Calculated results with some random noise added

[approximate HSE06 hybrid DFT] monoclinic ZrO2, La replacing Zr complexed with La replacing Zr (remark: the host may rearrange around La_Zr–La_Zr(0)): transition level ε(2-/0) measured from the VBM = 1.27 eV
[approximate HSE06 hybrid DFT] hafnon (HfSiO4), P replacing Si complexed with a vacancy on the O sublattice: transition level ε(+/3+) measured from the VBM = 2.19 eV
[approximate HSE06 hybrid DFT] 4H-SiC (P63mc), vacancy of C next to interstitial H: transition level ε(-/0) measured from the VBM = 2.38 eV
[approximate HSE06 hybrid DFT] AlN, Hf replacing Al complexed with O replacing N: transition level ε(2-/-) measured from the VBM = 5.36 eV
[approximate HSE06 hybrid DFT] GaN, Mn replacing Ga complexed with P replacing N: transition level ε(+/2+) measured from the VBM = 0.38 eV
[approximate HSE06 hybrid DFT] corundum (Al2O3), N replacing O complexed with a vacancy on the Al sublattice (remark: N_O–v_Al(+1) can rearrange into a lower defect; N_O–v_Al can rearrange into a lower defect): transition level ε(0/+) measured from the VBM = 2.28 eV
[approximate HSE06 hybrid DFT] monoclinic HfO2, N replacing O: transition level ε(2+/4+) measured from the VBM = 1.48 eV
[approximate HSE06 hybrid DFT] alpha-quartz SiO2 (No. 154), Cu interstitial: transition level ε(+/2+) measured from the VBM = 1.8 eV
[approximate HSE06 hybrid DFT] C (No. 227), substitutional As dopant complexed with a substitutional Sn dopant (remark: As_C–Sn_C(+1) may not be converged; As_C–Sn_C(0) may not be converged): transition level ε(0/+) measured from the VBM = 4.39 eV